A fitted model's guesses for known or invented materials (not first-principles results).

When amorphous In54Ge33Ba13 oxide is calculated with ML-r2SCAN with HSE06's shift (remark: a learned potential made the glass; this method failed a lab check), the estimated Tauc-plot optical bandgap is 2.85 eV.

We ran ML-DFT (r2SCAN) on LaIr5 on Ga2AsSb(110) and found that its interface energy E_int is -0.55 J/m2.

When Al₄PtY in Cmcm, no. 63 is calculated with ML-DFT (r2SCAN), the plasma energy ħω_p is 4.41 eV.

When the (1 1 3) surface of Pt₉Fe₂Ca in P4/mmm, no. 123 is calculated with ML-RPBE, the energy of hydrogen adsorption with the revised Perdew–Burke–Ernzerhof (RPBE) functional is -0.54 eV.

When Li on Cd's site in Cd3BeS4 in P-43m is calculated with ML-r2SCAN with HSE06 band edges (remark: further charges may be stable), the (−1/0) charge transition level above the VBM is 0.46 eV.

We ran ML-hybrid DFT (HSE06) on Y₂Se₂S in C2/m, no. 12 and found that its estimated E_gap is 2.20 eV.

When P-3m1 MgI2(0001) on P-3m1 MgO2H2(0001) is calculated with ML-r2SCAN+rVV10 (remark: this method failed a lab check), the interfacial work of separation is 0.19 J/m2.

When the (1 0 0) surface of C₁₄H₁₈ClN₃O₄ in P-1, no. 2 is calculated with ML-r2SCAN+rVV10, the surface energy per unit area is 0.13 J/m2.

We ran ML-DFT (r2SCAN) on HfPd on amorphous SiO2 (remark: a learned potential made the glass) and found that its unrelaxed work of adhesion is 1.93 J/m2.

When Cu(111) [Fm-3m]/NiSb(10-10) [P6₃/mmc] is calculated with ML-r2SCAN+rVV10 (remark: this method failed a lab check), the interfacial work of separation is 1.98 J/m2.

When UCr₂Rb₂O₁₀ in P2₁, no. 4 is calculated with ML-hybrid DFT (HSE06), the estimated E_gap is 3.86 eV.

We ran ML-r2SCAN+rVV10 on the (0001) surface of La₂CaP in R-3m, no. 166 and found that its surface energy per unit area is 0.59 J/m2.

We ran ML-DFT (r2SCAN) on MgGa2Al6 in C2/m and found that its estimated E_gap is 0.00 eV.

When the (1 2 2) surface of MgSO₄ in P-1, no. 2 (from the bulk band edges) is calculated with ML-hybrid DFT (HSE06), the ionization potential (IP) is 9.18 eV.

We ran an ML model of the study of a defect (r2SCAN, against HSE06's band edges) on a H interstitial (Hᵢ) in ordered Ga₀.₂₅Al₁.₇₅O₃ in R-3, no. 148 (remark: further charges may be stable) and found that its defect formation energy (DFE) with E_F at the center of the band gap, under defect-favoring growth conditions is 2.02 eV.

We ran ML-r2SCAN+rVV10 on the (0 1 3) surface of WMo₂Ga₆N₁₂ in Pmm2, no. 25 and found that its ionization potential (IP) is 5.64 eV.